Rough figures, taken from calculations and perturbed at random

{"compound": "ordered Hf0.5Zr0.5O2", "space_group": "Pc", "system": "W–vacancy defect pair (W_Hf–V_Hf), an ordered alloy", "method": "approximate DFT-HSE06", "remark": "W_Hf–v_Hf can rearrange into a lower defect; v_Hf(0) can rearrange into a lower defect; the host may rearrange around v_Hf(0); v_Hf can rearrange into a lower defect; a level of W_Hf–v_Hf may be missing", "complex binding energy (> 0 is attractive) for neutral defects [eV]": 3.87}
{"compound": "InGaZnO4", "space_group": "P2/m", "system": "N on O's site next to a vacancy of Zn, an ordered alloy", "method": "approximate DFT-HSE06", "remark": "N_O–v_Zn can rearrange into a lower defect", "complex binding energy (> 0 is attractive) for N_O (q = 0) + V_Zn (q = -2) -> (N_O–V_Zn) (q = -2) [eV]": -0.18}
{"compound": "Si", "system": "Al–O defect pair (Al_Si–O_i)", "method": "approximate DFT-HSE06", "complex binding energy (> 0 is attractive) for EF at the CBM [eV]": 0.16}
{"compound": "AlN", "system": "C–S defect pair (C_N–S_N)", "method": "approximate DFT-HSE06", "complex binding energy (> 0 is attractive) for C_N (q = +1) + S_N (q = +1) -> (C_N–S_N) (q = +2) [eV]": 0.26}